Neural-network predictions (not first-principles results).

Crystal & Space group & Theory & √⟨v_F²⟩ [×10⁵ m/s] \\
\hline
Ca3MgP3 & P63/mmc & ML-r²SCAN & 2.79 \\
B2 Mg1 Rh5 Y2 & P4/mbm & ML-r²SCAN & 4.32 \\
Al5 In1 La5 & P-6m2 & ML-r²SCAN & 2.54 \\
As4 Pb3 Si1 Sr2 Yb6 & I4/m & ML-r²SCAN & 1.59 \\
Co1 Ge1 Zr1 & Pnma & ML-r²SCAN & 2.20 \\
NiPtGe2 & P21/m & ML-r²SCAN & 6.07 \\
Fe10 La6 Mn5 P9 & P2_1 & ML-r²SCAN & 1.27 \\
O1 Rh1 Ta1 Y1 & P4/nmm & ML-r²SCAN & 4.22 \\
Co2 Cr1 S6 & R3 & ML-r²SCAN & 1.78 \\
Mg1 Mo1 Si1 & P2_1/m & ML-r²SCAN & 3.66 \\
Bi3 Pd12 Ru1 & P4/mmm & ML-r²SCAN & 2.84 \\
Sc3AlRh2 & Pmm2 & ML-r²SCAN & 4.28 \\